{"compound": "strontium lead lanthanum oxide (SrPbLa2O5)", "space_group": "C2/c, No. 15", "method": "ML-DFT-r2SCAN", "remark": "without LO-TO splitting", "highest Γ-point phonon frequency [cm-1]": 531}
{"compound": "Cu2B2O3I2", "space_group": "Pc", "method": "ML-r²SCAN+U", "remark": "without LO-TO splitting", "highest Γ-point phonon frequency [cm-1]": 1478}
{"compound": "potassium antimonide (KSb2)", "space_group": "C2/m, No. 12", "method": "ML-r²SCAN+rVV10", "remark": "without LO-TO splitting", "highest Γ-point phonon frequency [cm-1]": 174}
{"compound": "calcium silver tin selenide (CaAg2SnSe4)", "space_group": "I-4, No. 82", "method": "ML-r²SCAN+rVV10", "remark": "without LO-TO splitting", "highest Γ-point phonon frequency [cm-1]": 248}
{"compound": "chromium bismuth tungsten oxide (CrBi2W2O10)", "space_group": "P4_2nm, No. 102", "method": "ML-r²SCAN+U", "remark": "without LO-TO splitting", "highest Γ-point phonon frequency [cm-1]": 868}
{"compound": "CrGaPdOF7", "space_group": "Cmcm", "method": "ML-r²SCAN+U+rVV10", "remark": "without LO-TO splitting", "highest Γ-point phonon frequency [cm-1]": 766}
{"compound": "TmMoO4F", "space_group": "Fm-3m, No. 225", "method": "ML-DFT-r2SCAN", "remark": "without LO-TO splitting", "highest Γ-point phonon frequency [cm-1]": 974}
{"compound": "LiMg(TeO4)F", "space_group": "C2/c, No. 15", "method": "ML-DFT-r2SCAN", "remark": "without LO-TO splitting", "highest Γ-point phonon frequency [cm-1]": 826}
{"compound": "CaGa2B2O7", "space_group": "Cmcm", "method": "ML-DFT-r2SCAN", "remark": "without LO-TO splitting", "highest Γ-point phonon frequency [cm-1]": 1358}
{"compound": "CsScGeS4", "space_group": "I222", "method": "ML-DFT-r2SCAN", "remark": "without LO-TO splitting", "highest Γ-point phonon frequency [cm-1]": 427}
{"compound": "La2MgSiO6", "space_group": "R-3, No. 148", "method": "ML-DFT-r2SCAN", "remark": "without LO-TO splitting", "highest Γ-point phonon frequency [cm-1]": 769}
{"compound": "ScBS3", "space_group": "Pna2_1, No. 33", "method": "ML-DFT-r2SCAN", "remark": "without LO-TO splitting", "highest Γ-point phonon frequency [cm-1]": 880}
{"compound": "LiBrGa4·3H2O", "space_group": "P6_3mc, No. 186", "method": "ML-r²SCAN+rVV10", "remark": "without LO-TO splitting", "highest Γ-point phonon frequency [cm-1]": 2758}
{"compound": "neptunium indium oxide (NpInO6)", "space_group": "Pnna, No. 52", "method": "ML-r²SCAN+U", "remark": "without LO-TO splitting", "highest Γ-point phonon frequency [cm-1]": 933}
{"compound": "Li2Se (lithium selenide)", "space_group": "Fm-3m, No. 225", "method": "ML-r²SCAN+rVV10", "remark": "without LO-TO splitting", "highest Γ-point phonon frequency [cm-1]": 355}
{"compound": "Pb2As2O7", "space_group": "Imma", "method": "ML-DFT-r2SCAN", "remark": "without LO-TO splitting", "highest Γ-point phonon frequency [cm-1]": 730}
{"compound": "lithium magnesium ruthenium oxide (Li3Mg2RuO6)", "space_group": "C2/m, No. 12", "method": "ML-DFT-r2SCAN", "remark": "without LO-TO splitting", "highest Γ-point phonon frequency [cm-1]": 678}
{"compound": "rubidium zinc tin selenide (Rb2ZnSnSe4)", "space_group": "I-42m, No. 121", "method": "ML-r²SCAN+rVV10", "remark": "without LO-TO splitting", "highest Γ-point phonon frequency [cm-1]": 251}
{"compound": "Th(NS3)2(SH)2·2H2O", "space_group": "C2/c, No. 15", "method": "ML-r²SCAN+rVV10", "remark": "without LO-TO splitting", "highest Γ-point phonon frequency [cm-1]": 3775}
{"compound": "lithium manganese oxide (Li3MnO3)", "space_group": "P4_2/mnm, No. 136", "method": "ML-DFT-r2SCAN", "remark": "without LO-TO splitting", "highest Γ-point phonon frequency [cm-1]": 726}
{"compound": "titanium aluminum tin antimonide (Ti2Al2SnSb)", "space_group": "Pmc2_1, No. 26", "method": "ML-DFT-r2SCAN", "remark": "without LO-TO splitting", "highest Γ-point phonon frequency [cm-1]": 342}
{"compound": "KAcMo2CO10", "space_group": "C2/c", "method": "ML-DFT-r2SCAN", "remark": "without LO-TO splitting", "highest Γ-point phonon frequency [cm-1]": 1321}
{"compound": "hafnium gallium bismuth oxide (HfGaBiO5)", "space_group": "P1, No. 1", "method": "ML-DFT-r2SCAN", "remark": "without LO-TO splitting", "highest Γ-point phonon frequency [cm-1]": 749}
{"compound": "Sm2NiMnPo6", "space_group": "P2_1/c, No. 14", "method": "ML-r²SCAN+U", "remark": "without LO-TO splitting", "highest Γ-point phonon frequency [cm-1]": 180}